Calculated results with some random noise added

Calculations on the Y_Al-Zr_Al pair in α-Al2O3 with approximate HSE06 (remark: some electrons of Y_Al–Zr_Al(-2) may be the host's own; some electrons of Y_Al–Zr_Al(-3) may be the host's own) yield a thermodynamic -2/-3 level above the valence band of 7.68 eV.
With approximate HSE06, we obtain for Si on Sc's site next to interstitial H in bixbyite Sc2O3 a +2/0 ionization level above the VBM of 3.63 eV.
Calculations on Cd on Al's site in wurtzite AlN with approximate HSE06 yield a thermodynamic 0/-1 level above the valence band of 0.54 eV.
With approximate HSE06, we obtain for F on O's site next to Hf on Al's site in rhombohedral LaAlO3 (R-3c) a binding energy of the neutral pair of -0.34 eV.
Calculations on a nearest-neighbor pair of a Cu_Ga substitution and substitutional Be on the Ga sublattice in zinc-blende GaAs with approximate HSE06 yield a reaction energy gain for Be_Ga(-1) + Cu_Ga(0) + h⁺ → Be_Ga–Cu_Ga(0) of -0.09 eV.
Calculations on mobile interstitial Cu in charge state +2 in HfO2 (monoclinic, unpaired electrons: 1) with approximate HSE06 yield a diffusion barrier (in all three dimensions) of 3.29 eV.
With approximate r2SCAN, we obtain for vanadium migration by the interstitial mechanism in LiTaO3 (R3c) (rhombohedral, charge +5) (remark: The lowest form's or the saddle's largest moves, in the smaller cell and then in HSE06, add up to over 0.8 Å, so HSE06's value is less sure) a three-dimensional migration energy of 3.59 eV.
Calculations on an interstitial H atom in the first coordination shell of interstitial F in zinc-blende SiGe (an ordered alloy) with approximate HSE06 (remark: F_i can rearrange into a lower defect) yield a neutral binding energy of 2.01 eV.
With approximate HSE06, we obtain for Cl on O's site next to interstitial H in monoclinic ZrO2 a binding energy (Fermi level at mid-gap) of -0.19 eV.
Calculations on Ti_int in the +3 charge state in GaN (wurtzite, unpaired electrons: 1) with approximate r2SCAN yield a migration barrier (within the (0 0 1) plane) of 1.75 eV.
Calculations on N on C's site next to P on C's site in 4H-SiC with approximate HSE06 yield a pair binding energy for a Fermi level at the conduction band's bottom of 0.48 eV.
With approximate HSE06, we obtain for a Te atom occupying a Si site next to a vacant Si site in diamond cubic Si (Fd-3m) an energy released by the reaction Te_Si(+1) + v_Si(-1) → Te_Si–v_Si(0) of 2.49 eV.
With approximate HSE06, we obtain for the nearest-neighbour pair of the Mg-on-B substitution and substitutional N on the B site in h-BN a +1/0 level, VBM-referenced of 1.52 eV.
Calculations on vacancy-mediated Ga diffusion in TiO2 (I41/amd) (anatase, on Ti's site, paired with a vacancy of Ti, charge -5) with approximate r2SCAN (remark: The guest and the vacancy have formal charges of one sign, so they may repel, and be kept together only by the definition) yield a migration barrier (along [0 1 0]) of 1.9 eV.
Calculations on F on O's site next to a vacancy of In in bixbyite In2O3 (Ia-3) with approximate HSE06 yield a binding energy (Fermi level at the conduction band's bottom) of 1.45 eV.
Calculations on the Si-on-Y substitution directly beside a vacancy on the Y sublattice in C-type Y2O3 with approximate HSE06 (remark: the host may rearrange around Si_Y–v_Y(-4); Si_Y–v_Y(-4) may not be converged) yield a -2/-4 charge-state transition energy above the VBM of 5.29 eV.
With approximate HSE06, we obtain for migration of interstitial S in BeO (P63mc) (wurtzite, charge +2) a diffusion barrier (along [1 1 0]) of 0.66 eV.
With approximate HSE06, we obtain for a single Hf atom replacing Si adjacent to Zr substituting for Si in alpha-quartz SiO2 (P3221) a ε(+1/0) − E_V of 0.42 eV.
Calculations on N on the P sublattice next to a vacancy on the P sublattice in zinc-blende InP with approximate HSE06 yield a E_B (neutral) of 0 eV.
Calculations on a complex of Y on the Hf sublattice and the Mg_Hf substitutional defect at nearest-neighbour separation in Hf0.5Zr0.5O2 in hafnia's polar orthorhombic form, with Hf and Zr in alternate (001) planes with approximate HSE06 (remark: Mg_Hf–Y_Hf can rearrange into a lower defect) yield a 0/-1 ionization level above the VBM of 1.47 eV.
With approximate HSE06, we obtain for the B_C-C_i complex in C (Fd-3m) an energy lowering upon pairing, B_C(-1) + C_i(+1) + h⁺ → B_C–C_i(+1) of 2.8 eV.